Estimates from a network trained on simulations for known or invented materials (not first-principles results)

compound	space group	theory	result
TaHS2	Pna2_1, No. 33	ML-r²SCAN+SOC	valence spin splitting 15.27 meV
Ag2CeP2	P-3m1, No. 164	ML-r2SCAN	electronic polarisability 22.3 Å³ per formula unit
Zr6PN2	P-31m, No. 162	ML-r2SCAN	states at the Fermi level 0.679 per eV per atom
Ti3O2	R-3c, No. 167	ML-r2SCAN	interband ε2 (0.75 eV) 35.4